Source of all values: a machine-learned model estimating the named method's output, not calculations or measurements. Some random noise has been added.

[ML-predicted r2SCAN] The energy of segregation (dopant at the optimal interface site minus dopant in the semiconductor) for the Sc2Pt/Si(111) heterointerface hosting the Zr interstitial (remark: an idealized interface) is about -0.90 eV.
When an interface holding 0.17 ML of Cl between NiAl(110) and Ta-ended CuAl2-type Ta2B(001) (remark: this method has passed no lab check, and failed one on pairs that react) is treated with ML-predicted r2SCAN+rVV10, the relaxed separation energy per unit area is about 1.57 J/m2.
The interfacial dopant segregation energy obtained with ML-predicted r2SCAN for an extra H atom between lattice sites at the SiGe(001) face beneath a layer of Ca5Ge3 (remark: an idealized interface) is -0.9 eV.
In ML-predicted r2SCAN+rVV10, the relaxed adhesion energy (work per area to split the interface, minimized over which surface keeps the impurity) associated with an overlayer of CuPd(110) on zircon-type YVO4(100) with C at a coverage of 0.21 ML at the buried interface (remark: this method failed a lab check: a work of adhesion's change between two substrates) is 0.64 J/m2.
